Rough figures, taken from calculations and perturbed at random

1. SiGe in F-43m, Ta migration by the interstitial mechanism, ordered zinc-blende, charge +1, unpaired electrons: 2: approximate r2SCAN migration barrier (in all three dimensions) 1.78 eV
2. GaAs, H interstitial carrying total charge +1, zinc-blende: approximate r2SCAN migration energy (in all three dimensions) 0.74 eV
3. zinc-blende ZnS, diffusing Ru interstitials in charge state +2: approximate r2SCAN (remark: If the spin changes on the way, to 2 unpaired electrons, the barrier in r2SCAN in the smaller cell could be as low as 1.80 eV; If the spin changes on the way, to 4 unpaired electrons, the barrier in r2SCAN could be as low as 1.71 eV; If the spin changes on the way, to 4 unpaired electrons, the barrier in HSE06 could be as low as 1.87 eV) kinetic barrier to long-range diffusion (in all three dimensions) 2.16 eV
4. LaAlO3 in R-3c, -1 state of Br interstitial, rhombohedral: approximate HSE06 migration enthalpy (in all three dimensions) 1.45 eV
5. rhombohedral YOF, H interstitial, q = +1: approximate r2SCAN migration barrier (within the (0 0 1) plane) 0.35 eV
6. HfO2 in P21/c, interstitially diffusing H [+1], monoclinic: approximate r2SCAN migration energy (within the (1 0 0) plane) 0.19 eV
7. InGaZnO4 in P2/m, vanadium migration by the interstitial mechanism, ordered crystalline, charge +4, unpaired electrons: 1: approximate r2SCAN (remark: In r2SCAN a form with the displaced host atom further from the guest, or the host further rearranged, lies up to 0.4 eV below the lowest compact form) ΔE$_{m}$ ([0 1 0] direction) 0.77 eV
8. BN in P63/mmc, P on N moving with a neighbouring V_N with charge +1, hexagonal: approximate HSE06 migration energy (within the (0 0 1) plane) 5.14 eV